These calculated values have been blurred a little, so none is exact

When the F_i–C_Ge complex in Ge is calculated with approximate hybrid DFT (HSE06), the pairing energy (Fermi level at the valence band maximum, energy released on pairing) is 0.59 eV.

We ran approximate hybrid DFT (HSE06) on interstitial He diffusion in monoclinic ZrO2 (P2_1/c, no. 14) (monoclinic, neutral charge state) and found that its barrier to migration along the (1 0 0) plane is 1.61 eV.

We ran approximate DFT (r2SCAN) on S migration by the vacancy mechanism in Si3N4 (P63/m) (β-phase, on N's site, paired with a vacancy of N, charge +2) and found that its migration energy (Em) for three-dimensional transport is 5.84 eV.

When interstitial O diffusion in CdTe (neutral charge state) is calculated with approximate hybrid DFT (HSE06), the migration energy (Em) for three-dimensional transport is 0.95 eV.

When the Ga_Si–Be_Si complex in 4H-SiC is calculated with approximate hybrid DFT (HSE06) (remark: Be_Si–Ga_Si(+1) may not be converged; at or just beyond a band edge in HSE06), the (1+/0) defect level above the top of the valence band is -0.23 eV.

When interstitial Ti diffusion in cubic Y3Al5O12 (Ia-3d, no. 230) (garnet, 2+ charge state, unpaired electrons: 2) is calculated with approximate DFT (r2SCAN), the migration energy (Em) for three-dimensional transport is 0.68 eV.

When the V_O–Zn_Sn complex in tetragonal rutile SnO2 is calculated with approximate hybrid DFT (HSE06), the (2+/1+) defect level above the top of the valence band is 0 eV.

When the V_O–Ga_Mg complex in MgO is calculated with approximate hybrid DFT (HSE06), the (1+/0) defect level above the top of the valence band is 5.07 eV.

When the Be_Ga–B_Ga complex in GaN is calculated with approximate hybrid DFT (HSE06), the pairing energy (B_Ga^× + Be_Ga^× → (B_Ga–Be_Ga)^×, energy released on pairing) is 0.49 eV.

We ran approximate hybrid DFT (HSE06) on the Mg_Hf–La_Hf complex in monoclinic HfO2 (P2_1/c, no. 14) (remark: the host may rearrange around La_Hf–Mg_Hf(+2); the host may rearrange around La_Hf–Mg_Hf(0)) and found that its (2+/0) defect level above the top of the valence band is -0.01 eV.

We ran approximate hybrid DFT (HSE06) on the V_As–S_As complex in CuAu-I ordered In0.5Ga0.5As (ordered alloy phase) and found that its pairing energy (Fermi level in the middle of the gap, energy released on pairing) is -0.03 eV.

We ran approximate hybrid DFT (HSE06) on Te on As's site next to a vacancy of Al in zinc-blende AlAs (F-43m) (remark: v_Al can rearrange into a lower defect) and found that its pairing energy (Te_As^• + V_Al′′′ → (Te_As–V_Al)′′, energy released on pairing) is 1.33 eV.